# Machine-learning estimates (not calculations)

## W2FeSi2 (P4/mbm), neutral Fe vacancy, Fe-rich
ML-DFT (r2SCAN) results
E_f (unrelaxed): 1.30 eV